Surrogate-model predictions

1. Si, Pt diffusing interstitially, q=+1: ML-HSE migration barrier 0.42 eV
2. ordered zincblende SiGe (F-43m, No. 216), Co diffusing interstitially, q=0: ML-predicted r²SCAN migration barrier 0.43 eV
3. corundum Al2O3 (R-3c, No. 167), Ni diffusing interstitially, q=+1: ML-estimated HSE migration barrier 2.11 eV
4. GaP, I diffusing interstitially, q=+1: estimated HSE migration barrier 1.16 eV